Machine-learning estimates, not calculations

1. Pr2O2Te (101) grown on BaCu2S2 (101): ML-r2SCAN+rVV10 work of separation 0.94 J/m²
2. NiS (11-20) grown on TaB2 (0001): ML-r2SCAN+rVV10 work of separation 3.86 J/m²
3. Zr (0001)–baddeleyite-type HfO2 (001) interface: ML-r2SCAN+rVV10 (remark: this method failed a lab check: a work of adhesion's change between two substrates) work of separation 2.61 J/m²
4. YOF (0001) grown on RuP2 (010): ML-r2SCAN+rVV10 work of separation 0.41 J/m²
5. P63/mmc Hf(10-11) on R-3m AgScO2(0001): ML-r2SCAN+rVV10 (remark: this method failed a lab check: work of separation) work of separation 3.98 J/m²
6. P4/mmm CoPt(001) on I4/mcm Ta2B(001): ML-r2SCAN+rVV10 work of separation 5.21 J/m²
7. Pm-3m CuAu3(110) on Pbam Y4C5(100): ML-r2SCAN+rVV10 work of separation 2.25 J/m²
8. TiRe (100) grown on PbF2 (111): ML-r2SCAN+rVV10 (remark: this method failed a lab check: work of separation) work of separation 1.98 J/m²